Predictions of a model fitted to DFT (not first-principles results).

When amorphous Ta₂O₅-MgO-SiO₂ (molar ratio 29.9:35.1:35.1) is calculated with ML-r²SCAN+rVV10 (remark: a learned potential made the glass), the mass density is 5.54 g cm⁻³. When a Si-on-Sb substitution (Si_Sb) in schafarzikite-type MgSb₂O₄ is calculated with ML-r²SCAN with HSE06 band edges (remark: further charges may be stable), the trap level E_t − E_v (0/-1) is 1.98 eV. We ran ML-r²SCAN on Mn₄₄P₂₈Co₁₆Sc₁₂ glass (remark: a learned potential made the glass) and found that its formation energy E_f is -0.45 eV atom⁻¹. When amorphous Se₇₇Si₁₂Sb₁₁ is calculated with ML-r²SCAN with HSE06's shift (remark: a learned potential made the glass; this method failed a lab check), the predicted Tauc optical gap is 1.50 eV. When amorphous Y₀.₄₆Si₀.₃₃Ta₀.₂₁O₁.₃₄N₀.₃₆ is calculated with ML-r²SCAN (remark: a learned potential made the glass), the energy of formation is -2.90 eV atom⁻¹. We ran ML-r²SCAN on amorphous As14Se78Nb8 (remark: a learned potential made the glass) and found that its static dielectric constant is 10.9. When migration of the As interstitial in As2 Hg1 [No. 96] (ion charge: 2, path: the easiest) is calculated with ML-HSE06 on a learned potential's paths, the migration barrier E_m is 0.35 eV. When amorphous Al₂O₃-ZrO₂-Nb₂O₅-PbO (molar ratio 32.4:33.8:14.7:19.1) is calculated with ML-r²SCAN with HSE06's shift (remark: a learned potential made the glass; this method failed a lab check), the predicted Tauc optical gap is 4.23 eV. When Ca2 O12 Sn1 Ti4 Y1 [No. 51] is calculated with ML-HSE, the predicted energy gap is 0.30 eV. When MgF₂(100) [P4₂/mnm] on a HfSiO₄(110) [I4₁/amd] substrate is calculated with ML-r²SCAN+rVV10 with HSE06 band edges, the valence band offset ΔE_v (positive if lower in HfSiO₄) is -2.38 eV. When CuMgGaSe3 [Cm] is calculated with ML-r²SCAN, the directionally averaged lattice thermal conductivity κ_l at room temperature for a monoisotopic composition (Peierls–Boltzmann equation, r2SCAN) is 6.6 W/m-K. When the (10-13) surface of Ir3Pb2Sb [P63/mmc] is calculated with ML-r²SCAN+rVV10, the vacuum work function is 4.40 eV. We ran ML-HSE on Cu3 S6 Se2 Sr3 Te1 Y3 [No. 2] and found that its predicted energy gap is 1.80 eV. We ran ML-r²SCAN on C5 Ge5 Ti8 Zr2 [No. 8] and found that its formation enthalpy is -0.86 eV atom⁻¹. When As2 Pd1 Rb2 [No. 63] is calculated with ML-r²SCAN and r²SCAN+rVV10, the static dielectric constant κ is 10.8. When the Au_Ti–Ti_Au double antisite in Au2 B4 Ti3 [No. 164] (charge: 0) is calculated with ML-r²SCAN, the formation energy of a close antisite pair is 2.98 eV. We ran ML-r²SCAN on ordered Zn₀.₃₇₅Cd₀.₆₂₅ [No. 223] and found that its intraband plasma frequency is 6.74 eV. When largely disordered ZrPt deposited on a-HfO₂ is calculated with ML-r²SCAN (remark: a learned potential made the glass), the W_sep (unrelaxed) is 3.84 J/m2. When Mg1 O3 Se2 Ti10 Zn6 [No. 63] is calculated with ML-r²SCAN, the bulk modulus K is 126 GPa. When a NbBO₄(110) [I4₁/amd]/ScNbO₄(010) [P2/c] stack is calculated with ML-r²SCAN+rVV10 (remark: this method failed a lab check), the work of interfacial separation is 1.09 J/m2. When the Ge–Si₁₋ₓGeₓ (x = 0.59375) heterointerface, (110) orientation, at the in-plane lattice constant of InP is calculated with ML-HSE06+SOC (remark: this method failed a lab check), the valence band offset ΔE_v (positive if lower in Si₀.₄₀₆₂₅Ge₀.₅₉₃₇₅) is 0.23 eV. We ran ML-r²SCAN and r²SCAN+rVV10 on B1 Ca1 Li5 Pt2 S6 [No. 2] and found that its static dielectric constant κ is 11.6. We ran ML-r²SCAN+rVV10 with HSE06 band edges on monolayer ZrS3 on Ru(10-10) (remark: this method failed a lab check) and found that its n-type barrier height is 0.17 eV. When ZnCd3S4 [Amm2] is calculated with ML-r²SCAN, the clamped-ion permittivity ε_∞ computed with the r2SCAN functional is 5.47. When Be1 Mg1 P4 Si2 [No. 2] is calculated with ML-r²SCAN+rVV10, the modulus of rigidity (G) is 47.9 GPa. When amorphous Hf66Zr34 oxynitride with 65% N is calculated with ML-r²SCAN+rVV10 (remark: a learned potential made the glass), the modulus of elasticity is 161 GPa. When C₁₆H₁₄N₂S₃ [No. 2] is calculated with ML-r²SCAN+rVV10, the modulus of rigidity (G) is 5.1 GPa. We ran ML-r²SCAN on RuTa deposited on a-SiO₂ (remark: a learned potential made the glass; this method failed a lab check) and found that its effective work function is 4.14 eV. When Au15 In10 Pd21 Sc14 [No. 81] is calculated with ML-r²SCAN, the intraband plasma frequency is 3.25 eV. We ran ML-GGA-PBEsol on As1 B1 Ta4(112) surface [No. 124] and found that its E_surf is 2.60 J/m2. We ran ML-r²SCAN on B2 Ba1 Ca1 O5 [No. 14] and found that its average electron effective mass is 0.57 m_e. When a two-layer NaInI₄O₁₂ slab is calculated with ML-r²SCAN+rVV10 (remark: this method failed a lab check), the interlayer separation energy is 0.756 J/m2.